Properties predicted by machine learning (not simulated directly).

ML-r2SCAN predicts that NiRh4Al5 [P4/mmm] has a rms Fermi velocity of 5.80 ×10⁵ m/s.
ML-r2SCAN gives Ba3Cd2Sn7 [Cmmm] an estimated band gap with spin-orbit coupling of 0.00 eV.
ML-r2SCAN + SOC gives Na2Li6P2Se [P1] a r2SCAN gap with the coupling of 1.93 eV.
ML-r2SCAN+U+rVV10 gives TlPbF5 [C2/m] a volume of 15.1 Å³/atom.
ML-r2SCAN+U gives BeMnO2 [R-3m] a vibrational free energy (298 K) of 61 meV/atom.
ML-r2SCAN predicts that ZrTi8Al4In2Bi [P3m1] has a mean interband ε2 from 800 to 2500 nm of 37.2.
ML-r2SCAN+rVV10 predicts that a MgTe (11-20)/CaMoO4 (001) stack has a shortest distance across of 2.06 Å.
ML-r2SCAN+rVV10 predicts that a LiI (110)/BaMg2Sb2 (0001) stack has an interface dipole of -0.23 eV.
ML-r2SCAN gives Pd2CuAs6 [Pca21] a rms Fermi velocity of 4.92 ×10⁵ m/s.
ML-r2SCAN gives Sr2CaPd4Ge3 [P-4m2] a permittivity at 633 nm (ε2) of 10.5.
ML-r2SCAN predicts that Hf6GaB7Te2 [Pmmm] has a daylight through a 10 nm film of 27.6 %.
ML-r2SCAN predicts that NaYP2S6 [P-1] has a hole polaron mass of 2.97 m_e.